Estimated by a model fitted to DFT

[ML-HSE] diamond cubic silicon (Fd-3m, cubic), C in an interstitial position paired with a substitutional Hf impurity (C_i–Hf_Si) (remark: shallow levels aren't counted): E(+1/0) - E_VBM = 0.34 eV
[ML-estimated HSE] zircon-type hafnium silicate, Cl in an interstitial position paired with Cu at the Si position (Cl_i–Cu_Si) (remark: shallow levels aren't counted): E(-1/-2) - E_VBM = 3.41 eV
[surrogate HSE] monoclinic gallium oxide, I at the O position paired with Al at the Ga position (I_O–Al_Ga) (remark: shallow levels aren't counted): E(+3/+2) - E_VBM = 0.51 eV
[ML-estimated HSE] sinoite (disilicon dinitride oxide), Sc at the Si position paired with Ge at the Si position (Sc_Si–Ge_Si) (remark: shallow levels aren't counted): E(+1/0) - E_VBM = 0.15 eV
[surrogate HSE] anatase (titanium dioxide), Cl in an interstitial position paired with Lu at the Ti position (Cl_i–Lu_Ti) (remark: shallow levels aren't counted): E(+2/+1) - E_VBM = 0.8 eV
[ML-predicted HSE] 3C-gallium phosphide, S at the P position paired with Fe at the Ga position (S_P–Fe_Ga) (remark: shallow levels aren't counted): E(+1/0) - E_VBM = 0.27 eV
[estimated HSE] molybdenite (molybdenum disulfide) (P63/mmc, hexagonal), P at the Mo position paired with Hf at the Mo position (P_Mo–Hf_Mo) (remark: shallow levels aren't counted): E(-1/-2) - E_VBM = 0.71 eV
[ML-estimated HSE] wurtzite gallium nitride, vacancy on the N sublattice paired with Y at the Ga position (V_N–Y_Ga) (remark: shallow levels aren't counted): E(0/-1) - E_VBM = 3.1 eV
[surrogate HSE] 4H-silicon carbide, vacancy on the C sublattice paired with a Si antisite on the C site (V_C–Si_C) (remark: shallow levels aren't counted): E(+1/0) - E_VBM = 1.52 eV
[ML-estimated HSE] C (Fd-3m), Sn on C's site next to interstitial Be (remark: shallow levels aren't counted): E(+1/0) - E_VBM = 3.21 eV
[ML-HSE] hexagonal lanthanum oxide, Sr at the La position paired with Mo at the La position (Sr_La–Mo_La) (remark: shallow levels aren't counted): E(-2/-3) - E_VBM = 4.83 eV
[estimated HSE] w-aluminum nitride, Si at the Al position paired with Cl at the N position (Si_Al–Cl_N) (remark: shallow levels aren't counted): E(+3/+1) - E_VBM = 3.44 eV
[ML-estimated HSE] α-alumina, Ni in an interstitial position paired with Ga at the Al position (Ni_i–Ga_Al) (remark: shallow levels aren't counted): E(+3/+2) - E_VBM = 0.8 eV
[ML-HSE] zinc-blende GaAs (F-43m), Be on Ga's site next to interstitial Cl (remark: shallow levels aren't counted): E(0/-1) - E_VBM = 1.09 eV
[estimated HSE] Cu2O (Pn-3m), W on Cu's site next to Zr on Cu's site (remark: shallow levels aren't counted): E(+1/0) - E_VBM = 1.29 eV
[surrogate HSE] monoclinic hafnium oxide (P21/c, monoclinic), Ta at the Hf position paired with Se at the O position (Ta_Hf–Se_O) (remark: shallow levels aren't counted): E(+7/+5) - E_VBM = 0.54 eV